These calculated values have been blurred a little, so none is exact

Calculations on the C_Ga-Sc_Ga complex in wurtzite GaN (P63mc) with approximate HSE06 yield an association energy for C_Ga(+1) + Sc_Ga(0) → C_Ga–Sc_Ga(+1) of 0.4 eV.
With approximate HSE06, we obtain for Sn on Hf's site next to interstitial N in monoclinic HfO2 (P21/c) (remark: N_i(-3) can rearrange into a lower defect; the host may rearrange around N_i(-3); N_i can rearrange into a lower defect) a binding energy when E_F lies at the conduction band's bottom of -2.25 eV.
With approximate HSE06, we obtain for the S_N-N_i pair in wurtzite AlN a binding energy for E_F pinned at mid-gap of 0.86 eV.
Calculations on a nearest-neighbor pair of interstitial gallium and indium on the gallium site in β-Ga2O3 with approximate HSE06 yield a pair binding energy for a Fermi level at the host's own trapped hole's level of -0.25 eV.
With approximate HSE06, we obtain for N at an O site paired with a Zn atom occupying an Al site in α-Al2O3 a complex binding energy for total charge 0 of 0.3 eV.
With approximate HSE06, we obtain for the F_O-La_Hf pair in HfZrO4 (Pc) (an ordered alloy) a pair binding energy at total charge -2 of 0.39 eV.
Calculations on Ca occupying one La site next to the Mg-on-Al substitution in rhombohedral LaAlO3 with approximate HSE06 yield a binding energy (positive if they attract) (Ca_La(-1) + Mg_Al(-1) → Ca_La–Mg_Al(-2)) of -0.16 eV.
Calculations on a complex of a missing tin atom and a vacant tin site in α-SnO with approximate HSE06 (remark: the host may rearrange around v_Sn–v_Sn(-2)) yield a binding energy associated with v_Sn(-2) + v_Sn(-2) + 2 h⁺ → v_Sn–v_Sn(-2) of -0.47 eV.
With approximate HSE06, we obtain for the Zr_Si-K_i complex in quartz (SiO2) (P3221) a binding energy associated with Zr_Si(0) + K_i(+1) → Zr_Si–K_i(+1) of 0.11 eV.
With approximate HSE06, we obtain for a single Ga vacancy in the first coordination shell of an empty O lattice site in InGaZnO4 (P2/m) (an ordered alloy) (remark: v_Ga(-2) can rearrange into a lower defect; v_Ga can rearrange into a lower defect) a binding energy of the pair in charge state 0 of 2.58 eV.
With approximate HSE06, we obtain for Si replacing a Zr atom beside Ge at a Zr site in monoclinic ZrO2 a defect-pair binding energy for Ge_Zr(-2) + Si_Zr(0) → Ge_Zr–Si_Zr(-2) of 0.49 eV.
Calculations on B on Si's site next to Be on Si's site in 4H-SiC (P63mc) with approximate HSE06 yield a binding energy of the complex formed via B_Si(0) + Be_Si(0) → B_Si–Be_Si(0) of 0.37 eV.
With approximate HSE06, we obtain for the C_As substitutional defect directly beside the V_Al defect in zinc-blende AlAs (remark: C_As–v_Al(0) can rearrange into a lower defect; C_As–v_Al can rearrange into a lower defect; v_Al(+1) can rearrange into a lower defect; v_Al can rearrange into a lower defect) a stabilization energy of the pair in C_As(-1) + v_Al(+1) → C_As–v_Al(0) of -0.15 eV.
Calculations on Al at a site normally held by Sc paired with an empty O lattice site at nearest-neighbour distance in bixbyite Sc2O3 with approximate HSE06 yield a binding energy (attraction positive) for Al_Sc(0) + v_O(-1) → Al_Sc–v_O(-1) of -0.03 eV.
Calculations on one Se atom in place of a host S atom as a nearest neighbour of substitutional F on the S site in bulk 2H-MoS2 with approximate HSE06 (remark: F_S–Se_S(0) has its parts in two layers) yield an energy gain upon F_S(0) + Se_S(0) → F_S–Se_S(0) of -0.23 eV.
Calculations on Al on In's site next to W on In's site in bixbyite In2O3 with approximate HSE06 yield a binding energy (positive if they attract) (Fermi level at mid-gap) of 0.31 eV.